Machine-learning estimates for real and hypothetical materials (not first-principles results)

crystal, space group, method, ε′(633 nm)
tetragonal SnRhSc₆, "P4/mmm, no. 123", ML-r2SCAN meta-GGA, -1.1
tetragonal RhNi₆Mn, "P4/mmm, no. 123", ML-r2SCAN meta-GGA, -9.7
cubic Au₂ZrLa, "Im3̄, no. 204", ML-r2SCAN meta-GGA, -4.8
monoclinic In₄Ag₂Ba₃, "C2/m, no. 12", ML-r²SCAN+rVV10, -5.2
monoclinic AgCoSr₃, "C2/m, no. 12", ML-r2SCAN meta-GGA, -5.1
monoclinic Al₁₁NiLa, "C2/m, no. 12", ML-r2SCAN meta-GGA, -25.5
orthorhombic Ti₅Ta₅Sc₁₄N₂₆, "Cmmm, no. 65", ML-r2SCAN meta-GGA, 3.5
cubic BiSn₄Sb₃, "Pm3̄m, no. 221", ML-r²SCAN+rVV10, -38.4